Surrogate-model predictions for real and hypothetical materials (not calculations)

When 46Ta2O5·45.3HfO2·8.8TiO2 glass is calculated with ML-r2SCAN+rVV10 (remark: a learned potential made the glass), the ρ is 7.93 g/cc.
We ran ML-r2SCAN+rVV10 on amorphous Si80Al20 oxynitride with 46% N (remark: a learned potential made the glass) and found that its ρ is 2.80 g/cc.
We ran ML-r2SCAN meta-GGA on amorphous Fe44B22Zr30Ta4 (remark: a learned potential made the glass) and found that its ρ is 7.35 g/cc.
When amorphous Fe90B5Si5 is calculated with ML-r2SCAN meta-GGA (remark: a learned potential made the glass), the ρ is 7.40 g/cc.
We ran ML-r2SCAN+rVV10 on 56.1HfO2·22.3Al2O3·21.6Y2O3 glass (remark: a learned potential made the glass) and found that its ρ is 6.55 g/cc.
We ran ML-r2SCAN+rVV10 on 70.7BaO·20.7SiO2·8.7B2O3 glass (remark: a learned potential made the glass) and found that its ρ is 4.84 g/cc.
We ran ML-r2SCAN+rVV10 on 51.1ZrO2·35.2SiO2·13.6Ta2O5 glass (remark: a learned potential made the glass) and found that its ρ is 5.06 g/cc.
When Ge11Sb9Te25Se55 glass is calculated with ML-r2SCAN+rVV10 (remark: a learned potential made the glass), the ρ is 4.88 g/cc.
We ran ML-r2SCAN+rVV10 on amorphous Ta51Al20Ge16Hf13 oxide (remark: a learned potential made the glass) and found that its ρ is 6.61 g/cc.
We ran ML-r2SCAN+rVV10 on 70SiO2·19MgO·11SrO glass (remark: a learned potential made the glass) and found that its ρ is 2.71 g/cc.
We ran ML-r2SCAN meta-GGA on non-crystalline Fe74Al11B15 (remark: a learned potential made the glass) and found that its ρ is 6.86 g/cc.
When amorphous In8Te92 is calculated with ML-r2SCAN+rVV10 (remark: a learned potential made the glass), the ρ is 5.79 g/cc.
We ran ML-r2SCAN meta-GGA on non-crystalline Ca77Mg11Si12 (remark: a learned potential made the glass) and found that its ρ is 2.05 g/cc.
We ran ML-r2SCAN+rVV10 on Sb74B9Te12S5 glass (remark: a learned potential made the glass) and found that its ρ is 5.77 g/cc.
When 46.5Ta2O5·45TiO2·8.5Bi2O3 glass is calculated with ML-r2SCAN+rVV10 (remark: a learned potential made the glass), the ρ is 6.93 g/cc.
We ran ML-r2SCAN+rVV10 on 86.4TeO2·9.7Al2O3·4Nb2O5 glass (remark: a learned potential made the glass) and found that its ρ is 5.15 g/cc.